Output of a DFT surrogate for known or invented materials

[ML-r2SCAN with HSE06 band edges] AlGaN2 (000-1) covered by ScH2 (remark: this method failed a lab check): Schottky barrier height for electrons = 1.4 eV
[ML-HSE] Ti12Ge11O36Se in P1: estimated band gap = 2.2 eV
[ML-RPBE] Pb6SiO8 in P63mc, (10-10) surface plane: ΔE_H (RPBE) = 0.1 eV
[ML-r2SCAN with HSE06's shift] non-crystalline Si0.6Ti0.4O0.938N0.708 (remark: a learned potential made the glass; this method failed a lab check): estimated Tauc gap energy E_T = 3.4 eV
[ML-r2SCAN+U] Cr4FeZnO8 in Cm (remark: without LO-TO splitting): highest-frequency Γ mode without LO–TO splitting = 676 cm-1
[ML-HSEsol] Sb3TeS2 in F222: static dielectric constant κ = 68
[ML-r²SCAN] Y3Ag4Zn2 in Amm2, (010) surface: specific surface energy = 1.2 J/m2
[ML-r2SCAN+U] V2CdSiMoO11 in R-3c, at 300 K: lattice thermal conductivity without isotope scattering = 2.1 W m⁻¹ K⁻¹
[ML-r2SCAN+rVV10] AlCu3Ni4 in P4/mmm: estimated band gap = 0.0 eV
[ML-r²SCAN] Nb21Ba5As16 in I41md: estimated band gap = 0.0 eV
[ML-r2SCAN with HSE06 band edges] InP (001) covered by PdGa (remark: this method failed a lab check): Schottky barrier height for electrons = 0.4 eV
[ML-RPBE] Ho3Cu4Nb4 in Immm, (010) surface: E_ads of OH (RPBE) = -2.1 eV
[ML-r2SCAN and r2SCAN+rVV10] BiK3S3 in P213: optical dielectric constant = 3.9
[ML-r²SCAN] LiBiS2 in R-3m, (10-17) surface: specific surface energy = 0.3 J/m2
[ML-r2SCAN+rVV10 with HSE06 band edges] SnHfS3 in Pnma, In substituting for S (InS) (remark: further charges may be stable): (0/-) defect level above the top of the valence band = 1.2 eV
[ML-r²SCAN] AlIrSc in Cmcm: free-carrier plasma frequency = 4.3 eV